Values estimated by a neural network for materials that may not exist (not calculations)

ML-r²SCAN run on monoclinic CrO₃ (Pc, #7) finished: energy harvesting figure of merit in the optimum orientation = 4.60 GPa
ML-r²SCAN run on orthorhombic TaCo₆Al₅ (Cmmm, #65) finished: E_coh (SOC) = 4.93 eV/atom